Approximate values from a learned model for real and hypothetical materials (not calculations):

- Sr2GaTiS5 (space group Cmc21), (010) surface: ML-r²SCAN+rVV10 specific surface energy 0.8 J/m^2
- W$_{8}$Pd$_{4}$MoNi$_{2}$Cr$_{2}$ (space group No. 187): ML-r²SCAN bulk modulus B 264 GPa
- Hf5Ga3 on Si(001), with segregated W: ML-r²SCAN with HSE06 band edges (remark: this method failed a lab check) n-type SBH 0.3 eV
- crystalline Ru3Al on amorphous HfO2: ML-r²SCAN (remark: a learned potential made the glass; this method failed a lab check) effective work function 4.4 eV
- CsEuMgTe3 (space group Cmcm): ML-r²SCAN+rVV10 bulk modulus B 20 GPa
- (10$\bar{1}$2) NiMnSe$_{2}$O$_{8}$ surface (space group No. 164), from the bulk band edges: ML-HSE06 ionization potential 9.1 eV
- Sr5SnBi3B3Se15 (space group P-1): ML-r²SCAN+rVV10 electron effective mass m* 0.6 m_e
- TaB$_{2}$(0001) on Cu$_{3}$AsS$_{4}$(010): ML-r²SCAN+rVV10 with HSE06 band edges (remark: this method failed a lab check) n-type SBH 0.4 eV
- Al$_{3}$YGe$_{3}$ (space group No. 148), single Y ↔ Ge site swap, charge: 0: ML-r²SCAN site-exchange energy for two neighboring atoms 4.1 eV
- (10$\bar{1}$1) Bi$_{2}$PdSr$_{6}$ surface (space group No. 189): ML-r²SCAN energy of hydrogen adsorption with the regularized-restored SCAN (r²SCAN) functional -0.9 eV
- amorphous Nb$_{17.5}$Y$_{15.5}$O$_{67}$: ML-r²SCAN+rVV10 (remark: a learned potential made the glass) gravimetric density 5.0 g/cm3
- Ti$_{2}$Zr$_{2}$As$_{3}$Se (space group No. 65): ML-GGA-PBEsol formation energy -1.1 eV atom⁻¹
- La$_{2}$CaGeO$_{6}$ (space group No. 14): ML-r²SCAN predicted band gap E$_{g}$ 4.9 eV
- ScEr$_{8}$Ho$_{8}$Y$_{7}$Dy$_{8}$O$_{48}$ (space group No. 2): ML-r²SCANh ε(0) 16
- BiSc$_{0.25}$Al$_{0.75}$O$_{3}$/NaSbO$_{3}$, strained to BaHf$_{0.25}$Ti$_{0.75}$O$_{3}$ (001): an ML model of a dielectric-dependent hybrid+SOC (remark: this method failed a lab check) CBO (NaSbO$_{3}$ − BiAl$_{0.75}$Sc$_{0.25}$O$_{3}$) -1.4 eV
- In$_{2}$ZnAu$_{4}$Mg (space group No. 166): ML-r²SCAN formation energy -0.3 eV atom⁻¹
- PdMg$_{3}$Ca$_{2}$ (space group No. 69): ML-r²SCAN plasma energy 4.8 eV
- Al$_{0.8125}$In$_{0.1875}$Sb/AlSb$_{0.6875}$As$_{0.3125}$, strained to AlAs$_{0.5}$Sb$_{0.5}$ (001): ML-HSE06+SOC (remark: this method failed a lab check) CBO (AlAs$_{0.3125}$Sb$_{0.6875}$ − In$_{0.1875}$Al$_{0.8125}$Sb) 0.1 eV
- copper containing dissolved nitrogen at 900 kelvin: ML-r²SCAN ΔG$_{seg}$ (bulk → GB) -0.6 eV
- SnSc$_{6}$Sb$_{2}$ (space group No. 14): ML-r²SCAN predicted band gap E$_{g}$ 0.0 eV
- 1L-MoSSe (S side down) on a Rh(100) electrode: ML-r²SCAN+rVV10 rigid work of separation 1.9 J/m^2
- LaRh$_{2}$(110) on Se$_{4}$O$_{9}$(0001) (R$\bar{3}$): ML-r²SCAN+rVV10 with HSE06 band edges (remark: this method failed a lab check) n-type SBH 1.0 eV
- HfBi$_{3}$Pb$_{3}$Te$_{8}$ (space group No. 166): ML-r²SCAN+rVV10 formation energy -0.4 eV atom⁻¹
- WN(10$\bar{1}$0) on InVO$_{4}$(011): ML-r²SCAN+rVV10 with HSE06 band edges (remark: this method failed a lab check) n-type SBH 1.1 eV